formula & method & unrelaxed work of adhesion [J/m^2] \\
\hline
1L GaTe in contact with Cd(10-10) & ML-r2SCAN+rVV10 & 0.32 \\